Values estimated by a neural network for materials that may not exist (not calculations):

We ran ML-r2SCAN+rVV10 on ScRu2Ir2Ga3 [I-42d] and found that its formation enthalpy is -0.59 eV/atom.
When monolayer WSSe (S side down) contacted by NiSi2(111) is calculated with ML-r2SCAN+rVV10, the work of separation without relaxation is 0.35 J/m².
We ran ML-HSE06 on a learned potential's paths on migration of the Ta vacancy in Al4TaN5 [P3m1] (ion charge: 2, path: the easiest) and found that its migration energy ΔEm is 3.01 eV.
We ran ML-r2SCAN+rVV10 on K2Rb4Mo3Cl18 [Pm] and found that its estimated VBM–CBM gap is 0.49 eV.
When Ta6W5Pb2 [I4/mmm] is calculated with ML-r2SCAN, the plasma frequency is 3.65 eV.
When Ho2OCl3 [C2/m] is calculated with ML-r2SCAN+rVV10 (remark: 4f levels left out), the estimated VBM–CBM gap is 1.26 eV.
We ran ML-HSE06 with spin-orbit coupling on Mo9O26Cl2 [Cm] and found that its estimated VBM–CBM gap is 2.43 eV.
When Cs3KHf2Th3PbO14 [Amm2] is calculated with ML-PBE0 (remark: without LO-TO splitting), the highest optical phonon frequency at Γ is 736 cm^-1.
When Mg12Al3Zn15Ag21Rh10 [Cmmm] is calculated with ML-r2SCAN, the formation enthalpy is -0.29 eV/atom.
We ran ML-r2SCAN on the (102) surface plane of Co3Ga4 [P4/mmm] and found that its surface energy σ is 1.51 J/m².
When the (211) surface plane of Pd5Ga3 [I4/mcm] is calculated with ML-r2SCAN, the work function is 4.65 eV.
We ran ML-r2SCAN on Sc2InGe3 [I41/amd] and found that its bulk modulus B is 81 GPa.
We ran ML-r2SCAN on a neutral O vacancy in ScTa7O19 [P-6c2] (O-rich) and found that its defect formation enthalpy ΔHf is 4.75 eV.
We ran ML-HSE06+SOC on the InGaAs (87.5% In)/AlGaSb (56.25% Al) heterojunction on GaSb(001) (remark: this method failed a lab check) and found that its barrier height for electrons going from In0.875Ga0.125As to Al0.5625Ga0.4375Sb is 1.35 eV.
We ran ML-r2SCAN+rVV10 on TeO2(100) with an Ag(001) overlayer (remark: this method failed a lab check) and found that its W_sep is 0.45 J/m².
We ran ML-r2SCAN+rVV10 on MnNbP5 [P2_1/m] and found that its estimated VBM–CBM gap is 0.00 eV.
We ran ML-HSE06 on the (010) surface plane of Na2KGaF6 [P2_1/c] (from the bulk band edges) and found that its valence band maximum below the vacuum level is 10.03 eV.
When the (2-1-11) surface plane of K2BaYPdSe3Br3 [P31m] is calculated with ML-r2SCAN, the surface energy σ is 0.29 J/m².
When Ba2Ca3O5 [P2_1/m] is calculated with ML-r2SCAN, the modulus of elasticity in shear is 46.0 GPa.
We ran an ML model of the study of adsorption in HSE06+D4 (starting from r2SCAN's structures) on the (110) surface plane of YScCu2BAsS6 [Cc] and found that its ΔE_H* (HSE06+D4) is 0.02 eV.
When Y7VW4N16 [P-1] is calculated with ML-r2SCAN, quasi-harmonic to first order, the average linear CTE at room temperature (r2SCAN) is 6.1 ×10⁻⁶ K⁻¹.
We ran ML-r2SCAN+U on Zn6Cu4Mo15O40 [P6_3mc] and found that its formation enthalpy is -1.81 eV/atom.
When BaPdGe2 [Pmmn] is calculated with ML-r2SCAN+rVV10, the estimated VBM–CBM gap is 0.00 eV.
We ran ML-r2SCAN+rVV10 on a cubic ScPt(110)/layered LiNbO2(0001) stack (remark: this method failed a lab check) and found that its W_sep is 0.93 J/m².